Properties predicted by machine learning for real and hypothetical materials (not first-principles results).

We ran ML-r2SCAN meta-GGA on Sc3Si in I4/mmm and found that its R at λ = 633 nm is 50.6 %.
When trigonal PtMgSr2Ba2 in P3 is calculated with ML-r2SCAN+rVV10, the R at λ = 633 nm is 60.7 %.
We ran ML-r2SCAN meta-GGA on Rb3NaMg2Pb2 in Pm and found that its R at λ = 633 nm is 47.1 %.
We ran ML-r2SCAN meta-GGA on orthorhombic Mg2YLa2 in Cmmm and found that its R at λ = 633 nm is 64.4 %.
We ran ML-r2SCAN+rVV10 on hexagonal ZnIrLa2 in P63/mmc and found that its R at λ = 633 nm is 49.3 %.
When trigonal Au2Zn5 in P3 is calculated with ML-r2SCAN meta-GGA, the R at λ = 633 nm is 72.3 %.
When orthorhombic AlCuPd2Mg2La3 in Amm2 is calculated with ML-r2SCAN meta-GGA, the R at λ = 633 nm is 60.5 %.
When orthorhombic Pd5Mg6As in Immm is calculated with ML-r2SCAN meta-GGA, the R at λ = 633 nm is 67.7 %.